Please note that all values here are machine-learned estimates of the indicated method's results, not actual calculations or measurements. Some random noise has been added.

Using ML-HSE06, we find that the total vacancy-dopant binding energy for a cluster of two As and two Al substituted next to a vacancy in diamond-cubic Ge (Fd-3m) (remark: all defects neutral) is 4.54 eV.
Our ML-r2SCAN estimate of the segregation energy (energy change on moving the dopant from inside the semiconductor to its most stable interface site) for the C_Si substitutional defect at the interface that Si(111) forms with YTe (remark: an idealized interface) is -0.71 eV.
With ML-HSE06, the binding energy (positive if they attract) (between neutral defects) for a pair made of titanium in an interstitial position and a substitutional antimony impurity at the indium site in zinc blende indium monophosphide is 0.5 eV.
ML-r2SCAN interface segregation energy (lowest-energy interface site minus semiconductor bulk site) for a single carbon interstitial at the boundary between Si(110) and a film of Au (remark: an idealized interface): -1.8 eV.
The ML-r2SCAN data give the bulk-to-interface segregation energy for the Zr₅Ge₃ (Mn5Si3 type)/Ge(110) interface with a single antimony atom replacing Ge (remark: an idealized interface) as about -1.1 eV.
